Neural-network predictions for materials that may not exist

Si3PtO8 (R-3m, #166) (300 K) was studied in ML-r2SCAN+U+rVV10, where its frequency below which heat is carried (50%) equals 88.6 cm-1.
CaFAt (P4/nmm, #129) was studied in ML-r2SCAN shifted to the HSE06 gap + spin-orbit coupling, where its efficiency of an ideal solar cell 0.5 μm thick by direct absorption equals 1.7 %.
Within ML-r2SCAN+rVV10, Rb2HfI6 (Fm-3m) is found to have a vibrational free energy (100 K) of -2.9 meV/atom.
Cu3TaTeSe3 (R3, #146) was studied in ML-r2SCAN+rVV10, where its elastic constant (C44) equals 25.4 GPa.